Surrogate-model predictions

crystal & symmetry & system & method & remark & result \\
\hline
HfZrO4 & Pc & first-neighbour pair formed by Ge at a site normally held by Hf and interstitial Mn, an ordered alloy & ML-HSE06 & shallow levels aren't counted & ε(+3/+2) measured down from the conduction band edge 3.3 eV \\
rutile SnO2 & - & W replacing a Sn atom beside a Sb atom occupying a Sn site & ML-predicted HSE06 & shallow levels aren't counted & transition level below conduction band (+3/+2) 0.94 eV \\